Y4Ge3S12 [R3c], (11-20) surface, from the bulk band edges
functional: ML-r²SCAN
ionization potential: 6.62 eV

SrRh2O4(136) surface [I41/a], from the bulk band edges
functional: ML-HSE
ionization potential: 5.10 eV

Sr4Zr3O10(001) surface [I4/mmm], from the bulk band edges
functional: ML-r²SCAN
ionization potential: 4.63 eV

ScOF(10-11) surface [R-3m], from the bulk band edges
functional: ML-HSE
ionization potential: 8.86 eV

C7H9F4Cd2NB [P-1], (010) surface, from the bulk band edges
functional: ML-r2SCAN+rVV10
ionization potential: 6.14 eV

ZrCo2GeTeS6(101) surface [P21/m], from the bulk band edges
functional: ML-r2SCAN+rVV10
ionization potential: 5.57 eV

Cu3O2(SO4) [P21], (100) slab, from the bulk band edges
functional: ML-r²SCAN
ionization potential: 6.70 eV

BaAg2S2(0001) surface [P-3m1], from the bulk band edges
functional: ML-r²SCAN
ionization potential: 5.13 eV

Ca2NbO4(111) surface [Pbam], from the bulk band edges
functional: ML-r2SCAN+U
ionization potential: 2.95 eV

CsKTl2Te2 [P-3m1], (11-20) surface, from the bulk band edges
functional: ML-r²SCAN
ionization potential: 3.94 eV

KAcTe2 [P63/mmc], (10-16) surface, from the bulk band edges
functional: ML-HSE
ionization potential: 4.93 eV

BiRuO4(10-1) surface [P2/c], from the bulk band edges
functional: ML-r²SCAN
ionization potential: 5.93 eV